Surrogate-model predictions

surrogate r2SCAN+rVV10 run on orthorhombic ZnCl2(010)/cubic Ca4Al6O13(100) interface finished: work of separation = 1 J/m^2
surrogate r2SCAN+rVV10 run on cubic Rh2P(111)/orthorhombic CaCl2(100) interface (remark: this method failed a lab check: work of separation) finished: work of separation = 0.4 J/m^2
surrogate r2SCAN+rVV10 run on cubic K(110)/cubic Be2C(111) interface (remark: this method failed a lab check: work of separation) finished: work of separation = 0.3 J/m^2
surrogate r2SCAN+rVV10 run on hexagonal ZrTe(10-11)/cubic MgCu2(100) interface finished: work of separation = 2.2 J/m^2